strontium zinc nitride (Sr₂ZnN₂) (I4/mmm) / ML-r2SCAN / isotope-pure κph at room temperature, averaged over directions (BTE, r2SCAN): 7.4 W m⁻¹ K⁻¹
BH₁₁C₇O₄ (P2₁/c), temperature: 300 / ML-r2SCAN+rVV10 / isotope-pure κph at room temperature, averaged over directions (BTE, r2SCAN): 1.34 W m⁻¹ K⁻¹
BaSr(CO₃)₂ (P2₁/m) / ML-r2SCAN / isotope-pure κph at room temperature, averaged over directions (BTE, r2SCAN): 1.17 W m⁻¹ K⁻¹
Be6BPO4N4 (Pnma), temperature: 300 / ML-r2SCAN / isotope-pure κph at room temperature, averaged over directions (BTE, r2SCAN): 98 W m⁻¹ K⁻¹
tin oxide (SnO) (Pmn2₁), temp. 300 K / ML-r2SCAN+rVV10 / κ_lat without phonon-isotope scattering: 11.3 W m⁻¹ K⁻¹
Cs₂PS₂NO₉ (C2), temp. 300 K / ML-r2SCAN / κ_lat without phonon-isotope scattering: 0.58 W m⁻¹ K⁻¹
Cd₄LaBiTa₂O₁₂ (P2₁), temperature: 300 / ML-r2SCAN / isotope-pure κph at room temperature, averaged over directions (BTE, r2SCAN): 1.39 W m⁻¹ K⁻¹
rubidium indium telluride (Rb₇InTe₄) (R3̄m), temp. 300 K / ML-r2SCAN+rVV10 / κ_lat without phonon-isotope scattering: 0.44 W m⁻¹ K⁻¹
calcium nickel fluoride (CaNiF₆) (R3̄), temp. 300 K / ML-r2SCAN+U / κ_lat without phonon-isotope scattering: 1.68 W m⁻¹ K⁻¹
Ho₂Zn₇Cd₁₄Te₁₅S₉ (P2/c), temp. 300 K / ML-r2SCAN+rVV10 / κ_lat without phonon-isotope scattering: 1.27 W m⁻¹ K⁻¹
lithium nickel oxide (Li₂Ni₂₃O₂₄) (P2/m) / ML-r2SCAN / isotope-pure κph at room temperature, averaged over directions (BTE, r2SCAN): 16.9 W m⁻¹ K⁻¹
lithium indium sulfide (LiInS₂) (P3m1), temp. 300 K / ML-r2SCAN / κ_lat without phonon-isotope scattering: 6.6 W m⁻¹ K⁻¹
hafnium chromium oxide (HfCr₂O₈) (C2/m) / ML-r2SCAN+rVV10 / isotope-pure κph at room temperature, averaged over directions (BTE, r2SCAN): 1.85 W m⁻¹ K⁻¹
zinc aluminum oxide (Zn₅Al₆O₁₄) (P2₁/c), temp. 300 K / ML-r2SCAN / κ_lat without phonon-isotope scattering: 9.5 W m⁻¹ K⁻¹
BiSbIr2N4 (Pna21) / ML-r2SCAN / isotope-pure κph at room temperature, averaged over directions (BTE, r2SCAN): 10.9 W m⁻¹ K⁻¹
manganese cadmium telluride (MnCdTe₂) (P4̄m2), temp. 300 K / ML-r2SCAN+rVV10 / κ_lat without phonon-isotope scattering: 5.0 W m⁻¹ K⁻¹